## body-centered cubic Mo, Ir at infinite dilution
ML-r²SCAN results
heat of solution ΔH_sol from the pure element: 0.3 eV

## Zr₂AlRhAu₂In₂ (P4̄m2)
ML-r²SCAN results
predicted energy gap: 0.0 eV

## SrCaZnIn₄Si₃ (P3m1)
ML-r²SCAN results
E_f: -0.3 eV/atom

## HgV₂O₆ (C2/m), La substituting for Hg (La_Hg)
ML-r²SCAN with HSE06 band edges results
remark: further charges may be stable
(+1/0) defect level above the top of the valence band: 2.5 eV

## Ca₂Al₂Hf₂O₉ (Pbcn), C substituting for O (C_O)
ML-HSE results
remark: further charges may be stable
(0/−1) defect level above the top of the valence band: 3.5 eV

## Al₈FeCu₆Pd (P1̄)
ML-r²SCAN results
shear modulus of elasticity: 68 GPa

## ordered Ta₀.₅Nb₀.₅MoCN (Cm)
ML-r²SCAN results
shear modulus of elasticity: 221 GPa

## NbIr₃(111) on a hexagonal CdS(101̄0) substrate
ML-r²SCAN+rVV10 with HSE06 band edges results
remark: this method failed a lab check
n-SBH: 0.3 eV

## CuZn₃ (Pmmn)
ML-r²SCAN results
E_f: -0.1 eV/atom

## VGe₃W₂Br₆Cl₁₂ (C2/m)
ML-r²SCAN+rVV10 results
electron effective mass: 5 m0

## P21/c Pb2O3(10-1) on P42/mnm SnO2(110), fit 3
ML-r²SCAN+rVV10 with HSE06 band edges results
VBM of Pb₂O₃ relative to SnO₂: 1.1 eV

## Ba₂BiNbO₆ (Fm3̄m), O-site vacancy (V_O)
ML-HSE results
remark: further charges may be stable
(+1/0) defect level above the top of the valence band: 2.5 eV